Formula	Space group	Theory	Predicted VBM–CBM gap [eV]
Sr2PtP	Cmcm	ML-r2SCAN+rVV10	0.00
cubic Ti7Fe9WN14	P-43m, No. 215	ML-r2SCAN meta-GGA	0.00